According to ML-DFT (r2SCAN), ZnO (0001) contacted by Sc has an interface energy of -7.10 J/m^2.

According to ML-DFT (r2SCAN), c-BN (110) contacted by ScH₂ has an interface energy of 2.50 J/m^2.

According to ML-DFT (r2SCAN), Si (001) contacted by NbAu₂, with interfacial S has an interface energy of 0.84 J/m^2.

According to ML-DFT (r2SCAN), HfZn2 on β-Ga2O3(010) has an interface energy of -0.74 J/m^2.

According to ML-DFT (r2SCAN), AlGaN₂ (10-10) contacted by Be₂Fe has an interface energy of 1.66 J/m^2.

According to ML-DFT (r2SCAN), InAs (110) contacted by YCu₅ has an interface energy of 0.15 J/m^2.

At the ML-DFT (r2SCAN) level, ZnO (10-10) contacted by Sc₃Si₅ shows an interface energy of -3.23 J/m^2.

At the ML-DFT (r2SCAN) level, GaN (10-10) contacted by HfGe₂ shows an interface energy of 0.45 J/m^2.